Estimated by a model fitted to DFT

According to ML-predicted r²SCAN+rVV10, MgBr2(0001)/ZnSnF6(01-12) has an interface separation energy of 0.2 J/m^2.
At the ML-predicted r²SCAN+rVV10 level, Pt(001) on NiGe(011) (MnP structure) (remark: this method has passed no lab check, and failed one on pairs that react) shows a work of interfacial separation per unit area of 3.7 J/m^2.
At the ML-predicted r²SCAN+rVV10 level, NbTe2(20-1)/NbPd3(101) shows an interface separation energy of 2.3 J/m^2.
At the ML-predicted r²SCAN+rVV10 level, RbYS2(0001)/PbBr2(001) shows an interface separation energy of 0.2 J/m^2.